Estimates for ideal, clean interfaces

TmMg(110) [Pm-3m]/PdTe(0001) [P63/mmc] interface / ML-estimated r2SCAN+rVV10 / ideal work of separation: 3.12 J m⁻²
R-3m Ti8C5(01-12) on P63/mmc Cd(10-11) / ML-estimated r2SCAN+rVV10 / ideal work of separation: 2.21 J m⁻²
NbPd3(101) [I4/mmm]/NbB2(11-20) [P6/mmm] interface / ML-estimated r2SCAN+rVV10 / ideal work of separation: 4.35 J m⁻²
I-42d CuBS2(101) on I4/mmm Ca4As2O(001) / ML-estimated r2SCAN+rVV10 / ideal work of separation: 1.39 J m⁻²
Mg2Si(110) [Fm-3m]/CuInTe2(110) [I-42d] interface / ML-estimated r2SCAN+rVV10 / ideal work of separation: 1.41 J m⁻²
YSb(100) [Fm-3m]/GeAsSe(001) [Pnna] interface / ML-estimated r2SCAN+rVV10 (remark: this method failed a lab check: work of separation) / ideal work of separation: 0.37 J m⁻²
Zn2SiO4(11-20) [R-3]/Bi4Si3O12(110) [I-43d] interface / ML-estimated r2SCAN+rVV10 / ideal work of separation: 1.24 J m⁻²
Cu2GeTe3(010) [Imm2]/Mo3Ga(100) [Pm-3n] interface / ML-estimated r2SCAN+rVV10 / ideal work of separation: 2.64 J m⁻²
Gd2BiO2(101) [I4/mmm]/La2O3(01-11) [P-3m1] interface / ML-estimated r2SCAN+rVV10 (remark: this method failed a lab check: work of separation) / ideal work of separation: 1.75 J m⁻²
WSi2(101) [I4/mmm]/Nb(111) [Im-3m] interface / ML-estimated r2SCAN+rVV10 / ideal work of separation: 4.77 J m⁻²
SnO2(101) [P42/mnm]/SrMg2Sb2(10-11) [P-3m1] interface / ML-estimated r2SCAN+rVV10 / ideal work of separation: 1.45 J m⁻²
Ti9Se2(010) [Pbam]/TiS3(001) [P21/m] interface / ML-estimated r2SCAN+rVV10 (remark: this method failed a lab check: work of separation) / ideal work of separation: 2.85 J m⁻²